Estimates from a network trained on simulations for materials that may not exist (not first-principles results):

Task: estimate the ML-HSE06 on a learned potential's paths result for Ca migration by the interstitial mechanism in Ca2Zr7O16 (space group R-3) (charge: 2, path: the easiest).
Answer: migration barrier 1.49 eV

Q: What does ML-HSE06 on a learned potential's paths give for Cd migration by the vacancy mechanism in Ba6Hf4CdSe15 (space group P2/m) (charge: 2, path: the easiest)?
A: The migration barrier is 1.44 eV.

Task: estimate the ML-r2SCAN on a learned potential's paths result for carbon vacancy hopping in Bi2C (space group P4/mmm) (path: the easiest).
Answer: migration barrier 1.66 eV

Q: What does ML-HSE06 on a learned potential's paths give for interstitial barium (Ba_{i}) diffusion in Ba5Ga2Se8 (space group Cmce) (ion charge: 2, path: the easiest)?
A: The migration barrier is 0.70 eV.

Q: What does ML-r2SCAN on a learned potential's paths give for interstitial phosphorus (P_{i}) diffusion in Ni3P (space group P6322) (path: the easiest)?
A: The migration barrier is 1.07 eV.

Q: What does ML-HSE06 on a learned potential's paths give for interstitial sulfur (S_{i}) diffusion in B2EuS4 (space group P21/c) (path: the easiest)?
A: The migration barrier is 0.59 eV.

Q: What does ML-r2SCAN+rVV10 on a learned potential's paths give for Se migration by the vacancy mechanism in Sr30Zn2Te2As6Se21 (space group C2/c) (charge: -2, path: the easiest)?
A: The migration barrier is 2.06 eV.

Q: What does ML-r2SCAN on a learned potential's paths give for copper vacancy hopping in Cu4P2Y (space group R-3m) (path: the easiest)?
A: The migration barrier is 0.45 eV.

Task: estimate the ML-r2SCAN on a learned potential's paths result for interstitial zinc (Zn_{i}) diffusion in ordered Cd0.25Zn0.75Se (space group P-43m) (ion charge: 2, path: the easiest).
Answer: migration barrier 0.74 eV

Task: estimate the ML-r2SCAN on a learned potential's paths result for O migration by the vacancy mechanism in C30H38O6 (space group P-1) (charge: -2, path: the easiest).
Answer: migration barrier 1.15 eV

Q: What does ML-r2SCAN on a learned potential's paths give for interstitial lithium (Li_{i}) diffusion in BCLi (space group P63/mmc) (path: the easiest)?
A: The migration barrier is 0.47 eV.

Task: estimate the ML-r2SCAN on a learned potential's paths result for gallium vacancy hopping in FeGa3Pr (space group I4mm) (path: the easiest).
Answer: migration barrier 0.51 eV